Estimates from a network trained on simulations for known or invented materials (not simulated directly).

We ran ML-HSE06 + spin-orbit coupling on the GaPSb (Sb fraction 0.4375)/Ge interface, (001) orientation, at the in-plane lattice constant of Si0.3125Ge0.6875 (remark: this method failed a lab check) and found that its conduction band offset (Ge relative to GaP0.5625Sb0.4375) is -0.20 eV.

We ran ML-HSE06 + spin-orbit coupling on the In0.5Ga0.5As0.9375Sb0.0625/Zn0.625Cd0.375S0.125Se0.875 interface, (110) orientation, at the in-plane lattice constant of InP (remark: this method failed a lab check) and found that its conduction band offset (Zn0.625Cd0.375S0.125Se0.875 relative to In0.5Ga0.5As0.9375Sb0.0625) is 0.22 eV.

When the GaAsP (P fraction 0.8125)/AlAsP (P fraction 0.1875) interface, (001) orientation, at the in-plane lattice constant of Zn0.6875Cd0.3125S is calculated with ML-HSE06 + spin-orbit coupling (remark: this method failed a lab check), the conduction band offset (AlAs0.8125P0.1875 relative to GaAs0.1875P0.8125) is -0.34 eV.

We ran ML-HSE06 + spin-orbit coupling on the ZnSe/AlGaAs (Al fraction 0.0625) interface, (001) orientation, at the in-plane lattice constant of InP (remark: this method failed a lab check) and found that its conduction band offset (Al0.0625Ga0.9375As relative to ZnSe) is -0.29 eV.

We ran ML-HSE06 + spin-orbit coupling on the InGaAs (In fraction 0.9375)/Al0.875Ga0.125As0.6875Sb0.3125 interface, (001) orientation, at the in-plane lattice constant of GaSb (remark: this method failed a lab check) and found that its conduction band offset (Al0.875Ga0.125As0.6875Sb0.3125 relative to In0.9375Ga0.0625As) is 0.98 eV.

When the InAsP (P fraction 0.5)/MgS interface, (001) orientation, at the in-plane lattice constant of GaAs is calculated with ML-HSE06 + spin-orbit coupling (remark: this method failed a lab check), the conduction band offset (MgS relative to InAs0.5P0.5) is 1.00 eV.

When the Zn0.3125Cd0.6875S0.25Se0.5625Te0.1875/AlGaSb (Al fraction 0.1875) interface, (001) orientation, at the in-plane lattice constant of InAs is calculated with ML-HSE06 + spin-orbit coupling (remark: this method failed a lab check), the conduction band offset (Al0.1875Ga0.8125Sb relative to Zn0.3125Cd0.6875S0.25Se0.5625Te0.1875) is 0.66 eV.

We ran ML-HSE06 + spin-orbit coupling on the InAlP (In fraction 0.8125)/In0.375Ga0.625As0.4375P0.5625 interface, (110) orientation, at the in-plane lattice constant of MgS (remark: this method failed a lab check) and found that its conduction band offset (In0.375Ga0.625As0.4375P0.5625 relative to In0.8125Al0.1875P) is -0.09 eV.